## Zn₂NiSbO₆ (space group P2₁/m)
ML-r2SCAN+U results
estimated band gap with SOC: 0.10 eV

## CuUSe₂ (space group P2₁/c)
ML-r2SCAN meta-GGA results
estimated band gap with SOC: 0.09 eV

## Au₂SbAsTe₂ (space group P1)
ML-r2SCAN+rVV10 results
estimated band gap with SOC: 0.03 eV

## ZnH₁₂C₁₃Br₂N₃O₃ (space group P-1)
ML-HSE06 hybrid DFT results
estimated band gap with SOC: 2.76 eV

## InAl3P4 (space group P-43m)
ML-GW (G0W0@r2SCAN) results
estimated band gap with SOC: 2.69 eV

## RbKMoS4 (space group Pnma)
ML-HSE06+D3 results
estimated band gap with SOC: 2.27 eV

## Ta₂Ru₃Co₃ (space group Pmmm)
ML-r2SCAN meta-GGA results
estimated band gap with SOC: 0.00 eV

## WGaB2 (space group I41md)
ML-r2SCAN meta-GGA results
estimated band gap with SOC: 0.00 eV

## La3BiCu2O8 (space group Amm2)
ML-r2SCANh results
estimated band gap with SOC: 2.10 eV

## BaGa₂Pd₂O₈ (space group P2₁/c)
ML-HSE06 hybrid DFT results
estimated band gap with SOC: 2.96 eV

## Ag₃Sb₁₁ (space group Cm)
ML-HSE06 hybrid DFT results
estimated band gap with SOC: 0.10 eV

## Ca₂SnS₅ (space group P2₁2₁2)
ML-HSE06 hybrid DFT results
estimated band gap with SOC: 1.99 eV